We used a machine-learned model to estimate what the named method would give for every value below; these are not calculations or measurements. Some random noise has been added.

For the neutral-pair binding energy for the Al interstitial in the first coordination shell of substitutional In on the Zn site in ZnSe (F-43m), the ML-estimated HSE06 value is 0.8 eV.
The value we adopt for the ML-estimated r2SCAN segregation energy (negative when the best interface site is more stable than a site inside the semiconductor) of the Er/Si(110) heterointerface hosting a single Ni interstitial (remark: an idealized interface) is about -1.8 eV.
Our ML-estimated HSE06 estimate of the pair binding energy (energy of the isolated neutral defects minus that of the neutral pair) for a pair of adjacent defects in HfO2 (P21/c) comprising a single Nb interstitial and a single Ni interstitial is 0.0 eV.
We report the ML-estimated r2SCAN energy of segregation (dopant at the optimal interface site minus dopant in the semiconductor) for P substituting for Si at the Si(110) face beneath a layer of V3Si (remark: an idealized interface) as -0.9 eV.
Method: ML-estimated HSE06; property: interstitial trapping energy (energy before capture minus energy after, neutral charge states throughout); structure: an extra O atom between lattice sites attached to a vacancy decorated with two Bi on adjacent substitutional sites in germanium; value: 1.8 eV.
[ML-estimated HSE06] The pair binding strength (energy by which the neutral pair lies below its separate neutral constituents) for the 1NN complex of the F_O substitutional defect with an interstitial Au atom in α-Al2O3 is 3.3 eV.
The ML-estimated r2SCAN bulk-to-interface segregation energy for the Mn interstitial at the interface of La on Si(001) (remark: an idealized interface) is -2.16 eV.
